Properties predicted by machine learning for known or invented materials (not calculations).

Formula, Space group, Case, Theory, ΔE_f [eV]
Sr9Sc2N8, P63/mmc, "neutral N vacancy, N-rich", ML-DFT (r2SCAN), 1.6
orthorhombic As4Ba3In2, Pnnm, "neutral Ba-site vacancy (V_Ba), barium chemical potential at its upper limit", ML-r2SCAN+rVV10, 4.5